Calculated results with some random noise added

{"compound": "low quartz (silica)", "system": "substitutional F on the O site adjacent to substitutional Mg on the Si site", "method": "approximate hybrid DFT (HSE06)", "(0/-1) charge transition level below the CBM [eV]": 5.97}